# Properties predicted by machine learning (not first-principles results)

We ran an ML model of a dielectric-dependent hybrid + SOC on a KTa<sub>0.5</sub>Nb<sub>0.5</sub>O<sub>3</sub>/K<sub>0.5</sub>Ag<sub>0.5</sub>Nb<sub>0.75</sub>Sb<sub>0.25</sub>O<sub>3</sub> heterostructure, coherently strained to (001)-oriented KNbO<sub>3</sub> (remark: this method failed a lab check) and found that its electron barrier from the first layer into the second is -0.17 eV.